Machine-learning estimates, not calculations

- fluorite CaF2, nearest-neighbour configuration of substitutional As on the Ca site and a single Y atom replacing Ca: ML-estimated HSE06 (remark: shallow levels aren't counted) +2/0 level, VBM-referenced 5.24 eV
- alpha-GaN, aluminum substituting for gallium paired with strontium in place of one gallium atom: surrogate HSE06 (remark: shallow levels aren't counted) transition level above valence band (0/-1) 0.69 eV
- monoclinic HfO2, interstitial N adjacent to Se on the O sublattice: surrogate HSE06 (remark: shallow levels aren't counted) transition level above valence band (+8/+6) 0.39 eV
- HfZrO4 (space group Pc), complex of Al on the Zr site and a B atom occupying a Zr site, an ordered alloy: estimated HSE06 (remark: shallow levels aren't counted) transition level for -2/-4 relative to the VBM 5.43 eV
- crystalline InGaZnO4, with Ga and Zn ordered in rows, interstitial H atom with substitutional As on the Zn site as its nearest neighbour: ML-predicted HSE06 (remark: shallow levels aren't counted) thermodynamic +4/+3 level above the valence band 1.33 eV
- hexagonal La2O3 (space group P-3m1), C at an O site beside Be in place of one La atom: ML-predicted HSE06 (remark: shallow levels aren't counted) location of ε(+1/-1) above the valence band edge 3.53 eV
- monoclinic ZrO2 (space group P21/c), one Cu atom in an interstitial position and Cl on the O sublattice on neighbouring sites: ML-predicted HSE06 (remark: shallow levels aren't counted) transition level above valence band (+2/0) 4.34 eV
- c-Si, extra, interstitial Mn atom beside a Cu_i interstitial: ML-HSE06 (remark: shallow levels aren't counted) transition level above valence band (+1/0) 0.7 eV
- monoclinic Ga2O3, interstitial Fe atom with Ca at a site normally held by Ga as its nearest neighbour: ML-estimated HSE06 (remark: shallow levels aren't counted) transition level above valence band (+2/+1) 0.24 eV
- orthorhombic Si2N2O, interstitial F atom with substitutional Sr on the Si site as its nearest neighbour: ML-predicted HSE06 (remark: shallow levels aren't counted) -2/-3 ionization level above the VBM 3.48 eV
- zinc-blende GaAs (space group F-43m), phosphorus on the arsenic site next to rhenium substituting for gallium: surrogate HSE06 (remark: shallow levels aren't counted) (+2/+1) level measured from the valence band maximum 0.16 eV
- 3C-GaP, Mn at an interstitial site and the Li interstitial side by side: surrogate HSE06 (remark: shallow levels aren't counted) transition level for +1/0 relative to the VBM 1.83 eV
- bulk 2H-MoS2, complex of O substituting for S and a Cu_i interstitial: surrogate HSE06 (remark: shallow levels aren't counted) transition level above valence band (+1/0) 1.15 eV
- β-Si3N4 (space group P63/m), complex of a Nb_Si substitution and Si in place of one N atom: estimated HSE06 (remark: shallow levels aren't counted) +1/0 thermodynamic level (from VBM) 2.69 eV
- c-BN, Ga on N's site next to O on N's site: ML-estimated HSE06 (remark: shallow levels aren't counted) energy of the +2/+1 transition above the valence band top 1.08 eV
- zinc-blende AlAs (space group F-43m), single As vacancy as a nearest neighbour of Se on the As sublattice: surrogate HSE06 (remark: shallow levels aren't counted) ε(+2/0) referenced to the valence band edge 0.92 eV
- α-Al2O3, complex of C in place of one Al atom and a Fe atom at an interstitial site: ML-HSE06 (remark: shallow levels aren't counted) ε(0/-1) referenced to the valence band edge 5.08 eV
- anatase TiO<sub>2</sub> (space group I4<sub>1</sub>/amd), silver atom occupying a titanium lattice site paired with vanadium in an interstitial position: ML-estimated HSE06 (remark: shallow levels aren't counted) ε(-2/-1) − E<sub>v</sub> 3.47 eV
- w-AlN, nearest-neighbour pair of a single Ni atom replacing Al and S at a site normally held by N: surrogate HSE06 (remark: shallow levels aren't counted) position of the +1/0 level above the VBM 0.89 eV
- MgO (space group Fm-3m), complex of carbon substituting for magnesium and substitutional germanium on the magnesium sublattice: ML-HSE06 (remark: shallow levels aren't counted) ε(-1/-2) referenced to the valence band edge 5.41 eV
- rhombohedral LaAlO3, nearest-neighbour configuration of a single As atom replacing O and substitutional Ge on the Al site: ML-estimated HSE06 (remark: shallow levels aren't counted) transition level for +8/+6 relative to the VBM 0.25 eV
- ZB InP, Mn on In's site next to Re on In's site: estimated HSE06 (remark: shallow levels aren't counted) position of the +1/0 level above the VBM 0.78 eV
- zinc-blende SiGe (space group F-43m), Al on the Si sublattice paired with H at an interstitial site at nearest-neighbour distance, an ordered alloy: surrogate HSE06 (remark: shallow levels aren't counted) location of ε(0/-2) above the valence band edge 0.99 eV
- 2H-WSe2, interstitial Cr as a nearest neighbour of B occupying one W site: ML-estimated HSE06 (remark: shallow levels aren't counted) transition level above valence band (0/-1) 0.54 eV
- 4H-SiC (space group P63mc), Ti replacing a C atom beside a P atom occupying a C site: ML-estimated HSE06 (remark: shallow levels aren't counted) ε(+2/+1) − E_V 0.59 eV
- C (space group Fd-3m), C interstitial beside Fe on the C site: ML-predicted HSE06 (remark: shallow levels aren't counted) +1/0 charge-state transition energy above the VBM 1.32 eV
- α-quartz SiO2, nearest-neighbour pair of Sn at a site normally held by Si and one Cr atom in an interstitial position: ML-predicted HSE06 (remark: shallow levels aren't counted) +2/+1 level, VBM-referenced 2.22 eV
- ceria (CeO2), Mn at an interstitial site with Se substituting for O as its nearest neighbour: ML-estimated HSE06 (remark: shallow levels aren't counted) +8/+7 ionization level above the VBM 0.32 eV
- wurtzite BeO, substitutional Ge on the Be sublattice next to a Li atom at an interstitial site: ML-predicted HSE06 (remark: shallow levels aren't counted) location of ε(+1/-1) above the valence band edge 6.95 eV
- 2H-WS2 (space group P63/mmc), S_W substitution next to interstitial Li: ML-HSE06 (remark: shallow levels aren't counted) transition level above valence band (0/-1) 0.74 eV
- germanium, nearest-neighbor pair of a F_i interstitial and a B_Ge substitution: ML-estimated HSE06 (remark: shallow levels aren't counted) 0/-2 level relative to the VBM 0.58 eV